Machine-learning estimates, not calculations

Compound  Functional  Remark  Interfacial work of separation [J m-2]
Fm-3m Pt(110) on Pm-3m TiRe(111)  ML-predicted r²SCAN+rVV10  -  6.31
I4/mcm W2B(001) on Fm-3m ThP(100)  ML-predicted r²SCAN+rVV10  -  3.14
rhombohedral HgIn(11-20) with a trigonal Ti₂O(01-11) overlayer  ML-predicted r²SCAN+rVV10  -  1.99
monoclinic GdNbO₄(110) with a monoclinic CoGe(110) overlayer  ML-predicted r²SCAN+rVV10  this method failed a lab check: work of separation  1.06
tetragonal AgInSe₂(110) with a cubic Mo₃Ge(110) overlayer  ML-predicted r²SCAN+rVV10  this method failed a lab check: work of separation  2.56
R-3m Bi3Se4(0001) on P63/mmc Li3P(10-10)  ML-predicted r²SCAN+rVV10  this method failed a lab check: work of separation  0.28
cubic YbPd(111) with a hexagonal Sr(0001) overlayer  ML-predicted r²SCAN+rVV10  -  2.01
orthorhombic TiB(101) with a TiSi₂(111) [Fddd] overlayer  ML-predicted r²SCAN+rVV10  -  4.06
orthorhombic AlTaO₄(010) with a TiO₂(100) [P4₂/mnm] overlayer  ML-predicted r²SCAN+rVV10  -  1.09
orthorhombic Pd₂B(101) with a cubic NdCd(110) overlayer  ML-predicted r²SCAN+rVV10  -  2.91
P63/mmc Ti3Al(20-21) on Pm-3m SrMg(111)  ML-predicted r²SCAN+rVV10  -  2.06
monoclinic As₂Se₃(010) with a hexagonal BaAgP(10-12) overlayer  ML-predicted r²SCAN+rVV10  -  0.9